Learned estimates of DFT results (not simulated directly).

With an ML model of the study of adsorption in HSE06 (starting from r2SCAN's structures), we obtain for BiCu6S6 (31-1) (space group Cm) an energy of adsorption of CO from the Heyd–Scuseria–Ernzerhof (HSE06) functional of -0.51 eV.